Machine-learning estimates, not calculations

Within estimated HSE06, a Li_i interstitial beside Ge on the Y site in cubic Y2O3 (Ia-3) is found to have a binding energy (positive if they attract) (between neutral defects) of 3.05 eV.
Within ML-predicted HSE06, the Y-on-B substitution directly beside the H interstitial in cubic BAs is found to have a binding energy (positive if they attract) (Y_B(0) + H_i(+1) → Y_B–H_i(+1)) of 0.78 eV.
Within estimated HSE06, a complex of a H atom at an interstitial site and an extra, interstitial Mn atom in monoclinic HfO2 (P21/c) is found to have a binding energy for all-neutral constituents of 2.13 eV.
N on Si's site next to Sc on Si's site in diamond cubic Si (Fd-3m) was studied in ML-predicted HSE06, where its pair binding energy at total charge -1 equals 1.45 eV.
Cd on Zr's site next to P on O's site in ZrSiO4 (I41/amd) was studied in estimated HSE06, where its binding energy (positive if they attract) (Cd_Zr(-2) + P_O(+1) → Cd_Zr–P_O(-1)) equals 1.37 eV.
The nearest-neighbour pair of C substituting for N and Be at an interstitial site in beta-Si3N4 (P63/m) was studied in surrogate HSE06, where its binding energy (Fermi level at the valence band's top) equals -0.65 eV.
Y on the La sublattice immediately neighbouring H at an interstitial site in rhombohedral LaAlO3 was studied in ML-HSE06, where its pair binding energy at total charge +2 equals 0.04 eV.
Within surrogate HSE06, O occupying one S site paired with one P atom in place of a host S atom at nearest-neighbour distance in 2H-WS2 (P63/mmc) is found to have a binding energy (positive if they attract) (between neutral defects) of -0.02 eV.
Within estimated HSE06, the Be_Si-Ge_Si complex in zinc-blende SiC is found to have a fixed-charge binding energy for Be_Si(-2) + Ge_Si(0) → Be_Si–Ge_Si(-2) of -0.1 eV.
The first-neighbour pair formed by Zn occupying one Al site and Ca occupying one Al site in corundum (Al2O3) was studied in estimated HSE06, where its complex binding energy for total charge -1 equals 0.39 eV.
Within surrogate HSE06, a nearest-neighbor pair of In replacing a Ga atom and I at an As site in zinc-blende GaAs is found to have a binding energy (positive if they attract) (Fermi level at the valence band's top) of 0.03 eV.
Within ML-HSE06, the Be_Al-Cd_Al complex in wurtzite AlN (P63mc) is found to have an energy released by the reaction Be_Al(0) + Cd_Al(0) → Be_Al–Cd_Al(0) of 0.31 eV.
Within ML-estimated HSE06, substitutional Y on the Ga site and a vacancy left by a missing Ga atom side by side in wurtzite GaN is found to have a E_B (neutral) of 0.57 eV.
Within surrogate HSE06, a vacancy on the Zn site beside substitutional Zn on the Ga sublattice in crystalline InGaZnO4, with Ga and Zn ordered in rows is found to have a binding energy associated with Zn_Ga(-1) + v_Zn(+1) → Zn_Ga–v_Zn(0) of 0.61 eV.
Within ML-HSE06, a nearest-neighbor pair of Te replacing a Sb atom and S at a Sb site in zinc-blende GaSb is found to have a binding energy of the neutral pair of 0.44 eV.
The first-neighbour pair formed by the W-on-In substitution and interstitial Li in bixbyite In2O3 was studied in ML-estimated HSE06, where its reaction energy gain for W_In(+3) + Li_i(+1) + e⁻ → W_In–Li_i(+3) equals -0.66 eV.
The Hf-on-Zn substitution immediately neighbouring one Cl atom in an interstitial position in wurtzite ZnO (P63mc) was studied in ML-predicted HSE06, where its Fermi-level-dependent binding energy at mid-gap equals -0.93 eV.
Within ML-predicted HSE06, As at a site normally held by Si paired with one Hf atom in place of a host Si atom at nearest-neighbour distance in α-quartz SiO2 is found to have a binding energy (positive if they attract) (between neutral defects) of 0.35 eV.
Ti on Ga's site next to interstitial F in β-Ga2O3 was studied in estimated HSE06, where its binding energy (positive if they attract) (Ti_Ga(+1) + F_i(-1) → Ti_Ga–F_i(0)) equals 0.86 eV.
Within ML-predicted HSE06, a nearest-neighbor pair of a P atom occupying a Zr site and La in place of one Hf atom in Hf0.5Zr0.5O2 in hafnia's polar orthorhombic form, with Hf and Zr in alternate (001) planes is found to have a charge-neutral pair binding energy of 4.66 eV.
The Hf_Zr substitutional defect directly beside substitutional Si on the O site in monoclinic ZrO2 was studied in estimated HSE06, where its binding energy with the Fermi level at mid-gap equals 0.13 eV.
Within ML-HSE06, an empty In lattice site paired with an interstitial Fe atom at nearest-neighbour distance in zinc-blende InP (F-43m) is found to have a pair binding energy at total charge +1 of 1.65 eV.
The Sb_Ge-Co_i complex in germanium was studied in ML-HSE06, where its complex binding energy, Sb_Ge(+1) + Co_i(+1) → Sb_Ge–Co_i(+2) equals -0.35 eV.
A complex of a Si_W substitution and a vacancy on the W site in bulk 2H-WSe2 was studied in estimated HSE06, where its binding energy, neutral complex from neutral partners equals 0.82 eV.